Calculated results with some random noise added

An As atom occupying a N site in w-AlN was studied in approximate HSE06 (remark: As_N can rearrange into a lower defect), where its (+3/+2) level measured from the valence band maximum equals 0.19 eV. Within approximate HSE06, the first-neighbour pair formed by As occupying one N site and Mg occupying one Ga site in wurtzite GaN (remark: As_N–Mg_Ga can rearrange into a lower defect) is found to have a complex binding energy for total charge 0 of 0.45 eV. Ta at a Mo site paired with a vacancy on the S site in 2H-MoS2 in P63/mmc was studied in approximate HSE06 (remark: at or just beyond a band edge in HSE06), where its location of ε(0/-1) above the valence band edge equals 0.13 eV. Within approximate HSE06, a nearest-neighbor pair of N at an O site and substitutional F on the O sublattice in hexagonal La2O3 in P-3m1 is found to have a fixed-charge binding energy for F_O(-1) + N_O(-1) → F_O–N_O(-2) of -0.26 eV. Within approximate HSE06, the C_O-C_O pair in monoclinic HfO2 in P21/c (remark: a level of C_O–C_O may be missing) is found to have a position of the -2/-4 level above the VBM of 4.71 eV. Interstitial Ni atoms [0] in ZnS (zinc-blende) was studied in approximate HSE06, where its migration barrier (in all three dimensions) equals 0.9 eV. Zn occupying one Ga site directly beside Mg substituting for Ga in β-Ga2O3 was studied in approximate HSE06 (remark: the host may rearrange around Mg_Ga–Zn_Ga(+1)), where its binding energy (Fermi level at the host's own trapped hole's level) equals 0.43 eV. Within approximate HSE06, Cd on In's site next to Zn on In's site in zinc-blende InP in F-43m (remark: Cd_In–Zn_In(-1) may not be converged) is found to have an energy released by the reaction Cd_In(-1) + Zn_In(-1) + h⁺ → Cd_In–Zn_In(-1) of -0.19 eV. Magnesium replacing a carbon atom beside boron on the carbon site in C in Fd-3m was studied in approximate HSE06, where its energy released by the reaction B_C(-1) + Mg_C(+1) + h⁺ → B_C–Mg_C(+1) equals 3.03 eV. The 1NN complex of a single Ga vacancy with Te substituting for P in zinc-blende GaP was studied in approximate HSE06 (remark: v_Ga can rearrange into a lower defect), where its binding energy in the neutral charge state equals 2.8 eV. A single F atom replacing O directly beside a vacant La site in rhombohedral LaAlO3 in R-3c was studied in approximate HSE06, where its energy released by the reaction F_O(+1) + v_La(+1) → F_O–v_La(+2) equals -0.06 eV. Within approximate HSE06, migration of interstitial H in GaAs in F-43m (zinc-blende, charge -1) is found to have a long-range migration barrier (in all three dimensions) of 0.6 eV. C on the Si site paired with vanadium incorporated on the Si sublattice in 4H-SiC was studied in approximate hybrid DFT (HSE06), where its pairing energy (EF at the VBM, positive if bound) equals 0.25 eV. The N_O-Si_Hf complex in hafnon (HfSiO4) was studied in approximate HSE06 (remark: N_O–Si_Hf(+5) may not be converged; N_O–Si_Hf(+4) may not be converged), where its ε(+5/+4) above the valence band maximum equals 0.79 eV. Si on Al's site next to Ti on Al's site in alpha-Al2O3 in R-3c was studied in approximate HSE06, where its binding energy (positive if they attract) (Si_Al(+1) + Ti_Al(0) → Si_Al–Ti_Al(+1)) equals 0.12 eV. Within approximate HSE06, substitutional Y on the Hf site as a nearest neighbour of a single La atom replacing Hf in Hf0.5Zr0.5O2 in hafnia's polar orthorhombic form, with Hf and Zr in alternate (001) planes is found to have a binding energy (attraction positive) for La_Hf(0) + Y_Hf(0) → La_Hf–Y_Hf(0) of 1.26 eV. The Pt_Si-H_i pair in diamond cubic Si in Fd-3m was studied in approximate HSE06 (remark: at or just beyond a band edge in HSE06), where its location of ε(-1/-2) above the valence band edge equals 1.02 eV. Within approximate HSE06, B on Be's site next to interstitial H in wurtzite BeO in P63mc is found to have an energy of the 0/-2 transition above the valence band top of 7.28 eV. The Ga-on-Zr substitution directly beside the Sc_Zr substitutional defect in monoclinic ZrO2 in P21/c was studied in approximate HSE06 (remark: the host may rearrange around Ga_Zr–Sc_Zr(0)), where its binding energy of the pair in charge state 0 equals 1.53 eV. One As atom in place of a host Ge atom adjacent to one Sb atom in place of a host Ge atom in rutile GeO2 was studied in approximate HSE06, where its transition level above valence band (+2/0) equals 3.46 eV. P on Si's site next to P on Si's site in orthorhombic Si2N2O was studied in approximate HSE06 (remark: some electrons of P_Si–P_Si(-4) may be the host's own; P_Si–P_Si(-4) may not be converged), where its ε(-2/-4) above the valence band maximum equals 6.44 eV. The first-neighbour pair formed by the N-on-O substitution and Sn at a site normally held by Zn in wurtzite ZnO was studied in approximate HSE06, where its binding energy of the neutral pair equals 3.48 eV. Pd interstitial in the 0 charge state in SiGe, ordered as zinc blende (the real alloy is random) was studied in approximate r2SCAN, where its migration enthalpy (in all three dimensions) equals 0.39 eV. One O atom in place of a host N atom as a nearest neighbour of the C_Si substitutional defect in beta-Si3N4 in P63/m was studied in approximate HSE06 (remark: some electrons of C_Si–O_N(-3) may be the host's own), where its -2/-3 thermodynamic level (from VBM) equals 4.82 eV.